Output of a DFT surrogate for materials that may not exist

ML-r²SCAN run on Np3C2S (P6_3/mmc, No. 194) finished: ρ0 × λ = 37.8 ×10⁻¹⁶ Ω m²
ML-r²SCAN run on Y7Rh2Sn3 intermetallic (Cmmm, No. 65) finished: magnetic moment per atom = 0.001 μB per atom
ML-r²SCAN run on Y3Au4Al7 intermetallic (Pmm2, No. 25) finished: C33 = 176 GPa
ML-r²SCAN run on Li2CaV2Cr2B2S13 (P21/c) finished: Poisson's ratio = 0.260